# Approximate values from a learned model for possibly hypothetical materials

La on Na's site in Na2LaPuS4 in P2/m (in the growth that favours it most) was studied in ML-r²SCAN with HSE06 band edges (remark: further charges may be stable), where its energy of defect formation with the Fermi level at the gap centre equals -0.4 eV.
amorphous Ge32Se55Te13 was studied in ML-r²SCAN+rVV10 (remark: a learned potential made the glass), where its E_form equals -0.1 eV/atom.
Within ML-r²SCAN, a dilute Si solute in Ag in Fm-3m is found to have a solution energy relative to the elemental solute of 0.9 eV.
Within ML-r²SCAN, a C13H10IN3O7(01-1) slab in P-1 is found to have a specific surface energy of 0.1 J/m^2.
Within ML-r²SCAN+rVV10, a (100)-oriented surface of stannous fluoride (SnF2) in Cc is found to have a specific surface energy of 0.2 J/m^2.
Within ML-r²SCAN, Ag1 Co1 Te1 W3 Y1 in Amm2 is found to have a G-modulus of 53 GPa.
The (0001) surface of CaPdSeO6 in P312 (from the bulk band edges) was studied in ML-HSE06, where its IP equals 5.6 eV.
RhSn2 on CdSe(10-10) was studied in ML-r²SCAN with HSE06 band edges (remark: this method failed a lab check), where its n-type barrier height equals 0.0 eV.
Ag2 F6 Li1 in P-1 was studied in ML-HSE06, where its estimated electronic band gap equals 1.8 eV.
Within ML-r²SCAN+rVV10, the (100) surface of K3AlS3 in P21/c (from the bulk band edges) is found to have an IP of 4.0 eV.
Within ML-HSE06 with spin–orbit coupling, the aluminum phosphide–InAlAs (In fraction 0.125) heterointerface (substrate: GaP(110)) (remark: this method failed a lab check) is found to have a conduction band offset (In0.125Al0.875As relative to AlP) of -0.1 eV.
The (212) surface of H16IrC18SN2O2 in P-1 was studied in ML-r²SCAN, where its IP equals 4.9 eV.
Within ML-HSE06, Ag1 Cs2 La1 Ni1 Te4 in Cmmm is found to have an estimated electronic band gap of 1.2 eV.
Ti3Mn2Si3 in P63/mcm was studied in ML-r²SCAN, where its G-modulus equals 101 GPa.
Within ML-HSE06, Cs3Cu2VO6 in Cc is found to have an estimated electronic band gap of 3.4 eV.
Within ML-r²SCAN with HSE06's shift, glassy Ge10Se84Sn6 (remark: a learned potential made the glass; this method failed a lab check) is found to have an estimated Tauc band gap of 1.5 eV.